Approximate values from a learned model for materials that may not exist (not first-principles results).

Formula; Symmetry; Method; Absorptive part of the interband relative permittivity at 1 eV
Y3Ni2In3; P1; ML-r2SCAN; 32
PtTeSe; P21/m; ML-r2SCAN; 30
MgScAl3Sn2; I-42m; ML-r2SCAN; 53
CaNiIn2; Immm; ML-r2SCAN; 30
NaTi4S8; C2/m; ML-r2SCAN; 1.2
Y3Ti3Mn6Ge5; R3m; ML-r2SCAN; 25
Ba2Zn12In5; R-3m; ML-r2SCAN; 76
Ir6InP5; C2/m; ML-r2SCAN; 23
Hf2Sb4SeS2; C2/m; ML-r2SCAN; 15
TiMo3C4; Pm-3m; ML-r2SCAN; 35
Ca2NbIn2GaRh4; Fmmm; ML-r2SCAN; 32
Mn2CoAu; P4/mmm; ML-r2SCAN; 27
PtMg14Ag; P4/mmm; ML-r2SCAN; 57
Y2CoAuC; P4/mmm; ML-r2SCAN; 24
CaPdGeAl; C2/m; ML-r2SCAN; 24
Y3Ir4Zn; R-3m; ML-r2SCAN; 39
SrSc3B8Os8; C2/m; ML-r2SCAN; 16
ErNi2Ge; Pnma; ML-r2SCAN; 31
TiPt5Cu4; Cmmm; ML-r2SCAN; 40
Sr2Cu3Ge5; Ibam; ML-r2SCAN; 31
SnBi2; P-3m1; ML-r2SCAN+rVV10; 54
Ca2Al7; P-3m1; ML-r2SCAN; 52
Ca2Ni3MnSi4; Immm; ML-r2SCAN; 34
Sc4CoPd2Rh; I4/mmm; ML-r2SCAN; 27
Ba24Sr11YbO36; Pmm2; ML-r2SCAN; 0.41
Zr4SnC2P; P-6m2; ML-r2SCAN; 30
Ca4Bi2SbS; P2/m; ML-r2SCAN+rVV10; 4.2
SrZrAs2; R-3m; ML-r2SCAN; 10
BaIr5; F-43m; ML-r2SCAN; 63
Mg4Ir3; I4/mmm; ML-r2SCAN; 17
TiRhIrGe; I-4m2; ML-r2SCAN; 26
CoNiAl2; P4/mmm; ML-r2SCAN; 9